Surrogate-model predictions for real and hypothetical materials (not calculations).

At the ML-r2SCAN+U level, V$_{2}$K$_{4}$O$_{5}$S$_{2}$ in C2/m, #12 shows a c-axis hole mass m$_{h}$,c of 2.02 m_e.